Estimated by a model fitted to DFT

2H-MoS2 [P63/mmc], Cu on Mo's site next to O on S's site by ML-DFT-HSE06 → binding energy (positive if they attract) (Cu_Mo(-2) + O_S(0) → Cu_Mo–O_S(-2)) 0.3 eV
rutile germanium(IV) oxide, complex of an O monovacancy and interstitial Cu by estimated DFT-HSE06 → binding energy (positive if they attract) (v_O(+2) + Cu_i(+2) → v_O–Cu_i(+4)) -1.05 eV
bixbyite diindium trioxide [Ia$\bar{3}$], complex of Lu at the In position and Mn at the In position by ML-predicted DFT-HSE06 → binding energy (positive if they attract) (Fermi level at the conduction band's bottom) 0.07 eV
CuAu-I ordered In$_{0.5}$Ga$_{0.5}$As, complex of Te at the As position and interstitial F, an ordered alloy by surrogate DFT-HSE06 → binding energy (positive if they attract) (Fermi level at the valence band's top) 0.19 eV
corundum (aluminum(III) oxide), complex of an O monovacancy and interstitial Li by surrogate DFT-HSE06 → binding energy (positive if they attract) (v_O(+2) + Li_i(+1) → v_O–Li_i(+3)) -0.47 eV
zinc-blende GaAs [F-43m], Ga on As's site next to Zr on Ga's site by ML-predicted DFT-HSE06 → binding energy (positive if they attract) (Fermi level at the valence band's top) 0.18 eV
4H-carborundum, complex of antisite Si on the C sublattice and Zr at the C position by estimated DFT-HSE06 → binding energy (positive if they attract) (Si_C(0) + Zr_C(0) → Si_C–Zr_C(0)) 0.06 eV
2H-WSe2 [P63/mmc], Ti on W's site next to interstitial Mn by ML-DFT-HSE06 → binding energy (positive if they attract) (Ti_W(-1) + Mn_i(+2) → Ti_W–Mn_i(+1)) 2.17 eV
aluminium nitride, complex of Mn at the Al position and Mn at the Al position by surrogate DFT-HSE06 → binding energy (positive if they attract) (Fermi level at mid-gap) -0.06 eV
zinc-blende GaSb [F-43m], interstitial Cr next to interstitial Na by estimated DFT-HSE06 → binding energy (positive if they attract) (Cr_i(+1) + Na_i(+1) → Cr_i–Na_i(+2)) -0.04 eV
zinc monoxide, complex of Ga at the Zn position and Hf at the Zn position by estimated DFT-HSE06 → binding energy (positive if they attract) (Ga_Zn(+1) + Hf_Zn(+2) → Ga_Zn–Hf_Zn(+3)) -0.87 eV
indium gallium zinc oxide [P2/m], complex of Ge at the In position and Mg at the In position, an ordered alloy by estimated DFT-HSE06 → binding energy (positive if they attract) (between neutral defects) 2.86 eV
gallium monophosphide, complex of Nb at the Ga position and interstitial Li by ML-estimated DFT-HSE06 → binding energy (positive if they attract) (Nb_Ga(0) + Li_i(+1) → Nb_Ga–Li_i(+1)) 0.24 eV
alpha-quartz silicon(IV) oxide [P3$_2$21], complex of Zn at the Si position and interstitial H by ML-predicted DFT-HSE06 → binding energy (positive if they attract) (Zn_Si(-1) + H_i(+1) → Zn_Si–H_i(0)) 2.26 eV
monoclinic hafnium(IV) oxide, complex of Nb at the Hf position and interstitial Ni by surrogate DFT-HSE06 → binding energy (positive if they attract) (Fermi level at mid-gap) -0.11 eV
ceria (CeO2) [Fm-3m], Ga on O's site next to Nb on Ce's site by estimated DFT-HSE06 → binding energy (positive if they attract) (Ga_O(+3) + Nb_Ce(+1) → Ga_O–Nb_Ce(+4)) 0.76 eV
BN [F-43m], Mg on B's site next to Mo on B's site by estimated DFT-HSE06 → binding energy (positive if they attract) (between neutral defects) 4.34 eV
ordered Hf$_{0.5}$Zr$_{0.5}$O$_2$ [Pc], complex of K at the Hf position and a Zr monovacancy, an ordered alloy by ML-DFT-HSE06 → binding energy (positive if they attract) (Fermi level at mid-gap) -0.9 eV
hafnon (hafnium(IV) silicate), complex of Lu at the Hf position and W at the Si position by ML-estimated DFT-HSE06 → binding energy (positive if they attract) (Lu_Hf(-1) + W_Si(-2) → Lu_Hf–W_Si(-3)) -0.4 eV
Cu2O [Pn-3m], vacancy of O next to interstitial Li by ML-estimated DFT-HSE06 → binding energy (positive if they attract) (Fermi level at the valence band's top) 0.24 eV
gallium mononitride, complex of Re at the Ga position and interstitial Cu by ML-predicted DFT-HSE06 → binding energy (positive if they attract) (between neutral defects) 1.5 eV
tetragonal rutile tin(IV) oxide, complex of P at the Sn position and a Sn monovacancy by surrogate DFT-HSE06 → binding energy (positive if they attract) (P_Sn(+1) + v_Sn(0) + h⁺ → P_Sn–v_Sn(+2)) 1.31 eV
zinc-blende SiGe [F-43m], Al on Ge's site next to Au on Ge's site, an ordered alloy by surrogate DFT-HSE06 → binding energy (positive if they attract) (between neutral defects) 0.47 eV
alpha-tin(II) oxide, complex of In at the Sn position and interstitial Cr by ML-DFT-HSE06 → binding energy (positive if they attract) (Fermi level at the conduction band's bottom) 0.58 eV